Machine-learning estimates, not calculations

{"compound": "BaPd (111) with a HfSiS (001) overlayer", "method": "ML-estimated r2SCAN+rVV10", "work of separation [J m⁻²]": 0.96}
{"compound": "V (100) with a TiC (100) overlayer", "method": "ML-estimated r2SCAN+rVV10", "work of separation [J m⁻²]": 4.86}
{"compound": "I4/mcm Mo5Si3(101) on Pbcm TlF(100)", "method": "ML-estimated r2SCAN+rVV10", "remark": "this method failed a lab check: work of separation", "work of separation [J m⁻²]": 0.94}
{"compound": "NbAs2 (20-1) with a CoGa (110) overlayer", "method": "ML-estimated r2SCAN+rVV10", "work of separation [J m⁻²]": 2.34}
{"compound": "BaSb2O6 (11-20) with a LaS (100) overlayer", "method": "ML-estimated r2SCAN+rVV10", "remark": "this method failed a lab check: work of separation", "work of separation [J m⁻²]": 2.75}
{"compound": "ZnWO4 (110) with a ZrH2 (101) overlayer", "method": "ML-estimated r2SCAN+rVV10", "remark": "this method failed a lab check: work of separation", "work of separation [J m⁻²]": 1.65}
{"compound": "V3B4 (110) with a HoTe (100) overlayer", "method": "ML-estimated r2SCAN+rVV10", "work of separation [J m⁻²]": 2.1}
{"compound": "Nb (100) with a ScNi2 (110) overlayer", "method": "ML-estimated r2SCAN+rVV10", "work of separation [J m⁻²]": 4.64}